Machine-learning estimates, not calculations

{"compound": "R-3m GeSb2Te4(0001) on P63/m Si3N4(0001)", "method": "estimated r2SCAN+rVV10", "W_sep [J m⁻²]": 1}
{"compound": "InP (100) on top of cubic GeTe (100)", "method": "estimated r2SCAN+rVV10", "W_sep [J m⁻²]": 1.1}
{"compound": "Ni (100) on top of NbIr (101)", "method": "estimated r2SCAN+rVV10", "W_sep [J m⁻²]": 5}
{"compound": "Fm-3m Pt(111) on Fm-3m ThP(100)", "method": "estimated r2SCAN+rVV10", "W_sep [J m⁻²]": 3.6}
{"compound": "Li2O (111)/Ce (111) interface", "method": "estimated r2SCAN+rVV10", "remark": "this method failed a lab check: a work of adhesion's change between two substrates", "W_sep [J m⁻²]": 0.7}
{"compound": "MgTiO3 (10−14)/Zr (0001) interface", "method": "estimated r2SCAN+rVV10", "remark": "this method failed a lab check: a work of adhesion's change between two substrates", "W_sep [J m⁻²]": 2.1}
{"compound": "ZnSnP2 (100) on top of Si (110)", "method": "estimated r2SCAN+rVV10", "W_sep [J m⁻²]": 1.8}
{"compound": "Ba5Nb4O15 (0001) on top of Ca2SnO4 (010)", "method": "estimated r2SCAN+rVV10", "W_sep [J m⁻²]": 1}